(0001)-oriented CsNbF6 surface [R-3] by ML-r2SCAN+rVV10 → surface energy 0.2 J/m2
RbScW2O8 [P-3m1], (01-12) surface by ML-r2SCAN+rVV10 → ionization energy 7.8 eV